Estimated by a model fitted to DFT

Compound & Theory & Remark & Work of separation [J/m2] \\
\hline
CuAu(101)/LiCl(110) (rock salt structure) interface & ML-r²SCAN+rVV10 & this method failed a lab check: a work of adhesion's change between two substrates & 0.5 \\
Mg(0001) on a PrMg(110) substrate & ML-r²SCAN+rVV10 & - & 1.5 \\
LiO(0001) on a ZrS$_2$(0001) substrate & ML-r²SCAN+rVV10 & - & 0.6 \\
tetragonal PbTiO$_3$(100) on a La$_2$O$_2$Te(102) substrate & ML-r²SCAN+rVV10 & - & 1.6 \\
Au(111) on a SrZnF$_4$(101) substrate & ML-r²SCAN+rVV10 & this method failed a lab check: work of separation & 0.6 \\
Cu$_6$Sn$_5$(110) on an ErSb(100) substrate & ML-r²SCAN+rVV10 & - & 1.3 \\
R-3m B13C2(0001) on Fm-3m Ir(111) & ML-r²SCAN+rVV10 & - & 5.7 \\
TaN(10-10) [P-62m] on a ScB$_{12}$(110) substrate & ML-r²SCAN+rVV10 & - & 4.2 \\
BaAg$_2$(011) on a Dy(0001) substrate & ML-r²SCAN+rVV10 & - & 1.5 \\
SrAg$_5$(11-21) on a Ta$_3$B$_2$(100) substrate & ML-r²SCAN+rVV10 & - & 2.5 \\
Ir(001)/NbB(111) (CrB structure) interface & ML-r²SCAN+rVV10 & this method has passed no lab check, and failed one on pairs that react & 6.1 \\
Hf$_3$Te$_2$(001) on a TbZn(100) substrate & ML-r²SCAN+rVV10 & - & 1.8 \\
Be(0001)/ZrC(001) (rock salt structure) interface & ML-r²SCAN+rVV10 & this method has passed no lab check, and failed one on pairs that react & 2.3 \\
Pm-3m HfRu(111) on Im-3m Nb(100) & ML-r²SCAN+rVV10 & - & 4.7 \\
Ti$_6$O(10-10) on a La$_2$Si$_2$O$_7$(001) substrate & ML-r²SCAN+rVV10 & this method failed a lab check: work of separation & 1.8 \\
R-3m RbLuSe2(0001) on Cmcm Ta3N5(001) & ML-r²SCAN+rVV10 & - & 0.4 \\
RuSi(100) on a Cs$_2$TeBr$_6$(100) substrate & ML-r²SCAN+rVV10 & - & 0.4 \\
Cu$_3$Al(021) on an Au(100) substrate & ML-r²SCAN+rVV10 & - & 2.8 \\
TaC(100) on a Ni$_2$B(101) substrate & ML-r²SCAN+rVV10 & - & 3.8 \\
ZrS(001) on a ZrSe$_3$(001) substrate & ML-r²SCAN+rVV10 & this method failed a lab check: work of separation & 1 \\
NbSe$_2$(0001) on a MgTiO$_3$(0001) substrate & ML-r²SCAN+rVV10 & this method failed a lab check: work of separation & 0.5 \\
Pm-3m HoMg(100) on Pm-3m LaAlO3(100) & ML-r²SCAN+rVV10 & this method failed a lab check: work of separation & 3.2 \\
Au(100) on a TaSe$_3$(001) substrate & ML-r²SCAN+rVV10 & - & 1.1 \\
CuAlSe$_2$(101) on a Nb$_2$O$_5$(111) substrate & ML-r²SCAN+rVV10 & - & 0.5 \\
I4/mmm Li2CN2(101) on R3c ZnSnO3(11-20) & ML-r²SCAN+rVV10 & - & 1 \\
LaRhO$_3$(001) on a SnO(001) substrate & ML-r²SCAN+rVV10 & - & 1.1 \\
YPt$_2$(100) on a LaMg$_3$(110) substrate & ML-r²SCAN+rVV10 & - & 2.7 \\
KHgF$_3$(110) on a CoSb$_3$(110) substrate & ML-r²SCAN+rVV10 & - & 1.4 \\
Fm-3m HfB12(111) on Pm-3m TiRu(111) & ML-r²SCAN+rVV10 & - & 5.3 \\
TlI(001) on a CdO(100) substrate & ML-r²SCAN+rVV10 & - & 0.5 \\
NbP(101) on a Pt$_3$Te$_4$(0001) substrate & ML-r²SCAN+rVV10 & - & 1.1 \\
Nb$_2$C(100) on a Ti$_2$AlN(0001) substrate & ML-r²SCAN+rVV10 & - & 3.6 \\